aluminium, dilute Hf dopant
functional: ML-r²SCAN
heat of solution from its element: -1.09 eV

indium metal [#141], dilute Ni dopant
functional: ML-r²SCAN
heat of solution from its element: 0.83 eV